compound, symmetry, case, method, energy to exchange two nearby atoms [eV]
CuSeO4, P-1, "Cu–Se antisite pair, charge: 0", ML-DFT (r2SCAN), 3.46
InTi2O6, P21/c, "Ti–In antisite pair, charge: 0", ML-DFT (r2SCAN), 0.15